Surrogate-model predictions

- ZrIr₃(110) [Pm3̄m] with a HfSiS(001) [P4/nmm] overlayer: surrogate r2SCAN+rVV10 work of separation per unit area 2.14 J m⁻²
- NiTiO₃(101̄1) [R3̄] with a Li(100) [Im3̄m] overlayer: surrogate r2SCAN+rVV10 (remark: this method failed a lab check: work of separation) work of separation per unit area 1.87 J m⁻²
- Cr₅B₃(101) [I4/mcm] with a TiAl₃(001) [I4/mmm] overlayer: surrogate r2SCAN+rVV10 work of separation per unit area 4.98 J m⁻²
- IrO₂(110) [P4₂/mnm] with a TaMoN(001) [P4/nmm] overlayer: surrogate r2SCAN+rVV10 work of separation per unit area 3.43 J m⁻²